Surrogate-model predictions

crystal & functional & remark & work of separation [J/m²] \\
\hline
P-6m2 ZrTe(10-11) on Pnna GeAsSe(001) & ML-r2SCAN+rVV10 & this method failed a lab check: work of separation & 1.41 \\
YZn(100) [Pm$\bar{3}$m] grown on ZrO$_2$(001) [P4$_2$/nmc] & ML-r2SCAN+rVV10 & this method failed a lab check: work of separation & 2.79 \\
Fm-3m K2Te(110) on P-4m2 InGaP2(112) [zincblende (110)] & ML-r2SCAN+rVV10 & - & 0.65 \\
RbI(110) [Fm$\bar{3}$m] grown on GaN(11$\bar{2}$0) [P6$_3$mc] & ML-r2SCAN+rVV10 & - & 0.36 \\
WSi$_2$(001) [I4/mmm] grown on PtO$_2$(010) [Pnnm] & ML-r2SCAN+rVV10 & this method failed a lab check: work of separation & 3.81 \\
Cu(100) [Fm$\bar{3}$m] grown on MgSe$_2$(100) [Pa$\bar{3}$] & ML-r2SCAN+rVV10 & this method failed a lab check: work of separation & 1.34 \\
WSi$_2$(110) [I4/mmm] grown on Bi$_2$GeO$_5$(100) [Cmc2$_1$] & ML-r2SCAN+rVV10 & this method failed a lab check: work of separation & 1.84 \\
Co$_2$Si(101) [Pnma] grown on BaMg$_2$Sb$_2$(0001) [P$\bar{3}$m1] & ML-r2SCAN+rVV10 & this method failed a lab check: work of separation & 1.99 \\